Estimated by a model fitted to DFT

| crystal | method | remark | work per unit area to separate the interface into two free surfaces [J m-2] |
|---|---|---|---|
| film of tetragonal Sn(101) on cubic Tm$_{2}$O$_{3}$(110) | surrogate r2SCAN+rVV10 | this method failed a lab check: work of separation | 1.04 |
| P-3m1 La2O2Se(0001) on I41/amd YVO4(100) | surrogate r2SCAN+rVV10 | - | 1.23 |
| film of CsCl-type NdZn(110) on tetragonal NbPd$_{3}$(112) | surrogate r2SCAN+rVV10 | - | 3 |
| film of cubic FeNi$_{3}$(100) on hexagonal TaSi$_{2}$(0001) | surrogate r2SCAN+rVV10 | - | 5.38 |
| film of orthorhombic Ru$_{2}$Si(010) on hexagonal Ti(0001) | surrogate r2SCAN+rVV10 | - | 5.38 |
| film of cubic BaSnO$_{3}$(100) on defect chalcopyrite ZnIn$_{2}$Se$_{4}$(100) | surrogate r2SCAN+rVV10 | - | 0.33 |
| film of cubic YSb(100) on cubic YP(100) | surrogate r2SCAN+rVV10 | - | 0.7 |
| film of cubic LaRh$_{2}$(110) on tetragonal Ba$_{3}$In$_{2}$O$_{6}$(001) | surrogate r2SCAN+rVV10 | this method failed a lab check: work of separation | 1.41 |
| film of monoclinic Nb$_{6}$C$_{5}$(11-1) on orthorhombic Cu$_{3}$Ge(100) | surrogate r2SCAN+rVV10 | - | 2.98 |
| film of cubic LaNi$_{2}$(110) on orthorhombic Hf$_{3}$AlN(010) | surrogate r2SCAN+rVV10 | - | 3.61 |
| Fm-3m LaTe(100) on Fm-3m VN(100) | surrogate r2SCAN+rVV10 | - | 1.29 |
| film of trigonal Sc$_{2}$C(0001) on corundum-type Mg$_{4}$Nb$_{2}$O$_{9}$(0001) | surrogate r2SCAN+rVV10 | this method failed a lab check: work of separation | 2.43 |